Surrogate-model predictions

| Crystal | Case | Functional | Remark | Donor level (+/0) above Ev [eV] |
|---|---|---|---|---|
| ferroelectric orthorhombic HfO2 | nitrogen–vacancy complex (N_i–V_O) | surrogate hybrid DFT (HSE06) | shallow levels aren't counted | 4.21 |